Surrogate-model predictions

{"compound": "Hf0.5Zr0.5O2 in hafnia's polar orthorhombic form, with Hf and Zr in alternate (001) planes", "system": "complex of substitutional S on the O sublattice and a missing Zr atom", "method": "ML-predicted HSE06", "remark": "shallow levels aren't counted", "thermodynamic -2/-4 level above the valence band [eV]": 3.28}
{"compound": "HfO2", "space_group": "Pca21", "system": "F atom occupying an O site next to Mo in place of one Hf atom", "method": "ML-HSE06", "remark": "shallow levels aren't counted", "E(+1/0) − E_VBM [eV]": 4.29}
{"compound": "A-La2O3", "system": "Cd_La substitutional defect directly beside the O_i defect", "method": "ML-estimated HSE06", "remark": "shallow levels aren't counted", "(-1/-3) level measured from the valence band maximum [eV]": 2.32}
{"compound": "InGaZnO4", "space_group": "P2/m", "system": "B_In-Co_i pair, an ordered alloy", "method": "ML-predicted HSE06", "remark": "shallow levels aren't counted", "location of ε(+2/+1) above the valence band edge [eV]": 2.2}
{"compound": "β-Ga2O3", "space_group": "C2/m", "system": "Ca on Ga's site next to interstitial Ni", "method": "ML-predicted HSE06", "remark": "shallow levels aren't counted", "thermodynamic 0/-1 level above the valence band [eV]": 3.62}
{"compound": "C", "space_group": "Fd-3m", "system": "Se on C's site next to Se on C's site", "method": "ML-estimated HSE06", "remark": "shallow levels aren't counted", "transition level above valence band (+1/0) [eV]": 3.26}
{"compound": "cubic GaAs", "system": "nearest-neighbour pair of an interstitial Mn atom and La occupying one Ga site", "method": "estimated HSE06", "remark": "shallow levels aren't counted", "E(+2/+1) − E_VBM [eV]": 0.33}
{"compound": "α-quartz GeO2", "space_group": "P3121", "system": "I occupying one O site paired with N on the O sublattice at nearest-neighbour distance", "method": "ML-HSE06", "remark": "shallow levels aren't counted", "location of ε(+3/+2) above the valence band edge [eV]": 0.41}
{"compound": "SiGe, ordered as zinc blende (the real alloy is random)", "system": "B_Ge-Mg_Si complex", "method": "ML-HSE06", "remark": "shallow levels aren't counted", "ε(0/-1) − E_V [eV]": 0.09}
{"compound": "hexagonal BN", "system": "F_N-Ni_i pair", "method": "surrogate HSE06", "remark": "shallow levels aren't counted", "+1/0 level relative to the VBM [eV]": 2.83}
{"compound": "zinc-blende InP", "system": "substitutional iron on the indium sublattice paired with germanium at an indium site", "method": "ML-HSE06", "remark": "shallow levels aren't counted", "thermodynamic charge transition level (+1/0) from the valence band [eV]": 0.42}
{"compound": "c-In2O3", "system": "complex of substitutional Ti on the In site and the Fe_i defect at nearest-neighbour separation", "method": "ML-HSE06", "remark": "shallow levels aren't counted", "energy of the +4/+3 transition above the valence band top [eV]": 0.44}